# Output of a DFT surrogate for possibly hypothetical materials (not simulated directly)

Formula & Space group & Theory & Remark & Result \\
\hline
tetragonal Nb5WOs2(212) surface & P-4m2 & ML-DFT-r2SCAN & - & surface energy 3.1 J/m2 \\
a-Al19.9La12.5Hf10.8O30.1N26.7 & - & ML-r2SCAN with HSE06's shift & a learned potential made the glass; this method failed a lab check & predicted Tauc gap 3.6 eV \\